Predictions of a model fitted to DFT for possibly hypothetical materials (not simulated directly):

Crystal, Space group, System, Theory, Formation energy [eV]
Mg2PS4Tl, "Pc, #7", "Vac_S[0] center, sulfur-rich environment", ML-r2SCAN meta-GGA, 2.10